Estimates for ideal, clean interfaces

compound & functional & remark & work of separation [J/m²] \\
\hline
cubic ZrN(100)/tetragonal TeO$_{2}$(101) stack & ML-r2SCAN+rVV10 & this method failed a lab check: work of separation & 2.4 \\
orthorhombic RuB$_{2}$(110)/trigonal Ta$_{2}$C(0001) stack & ML-r2SCAN+rVV10 & - & 5.8 \\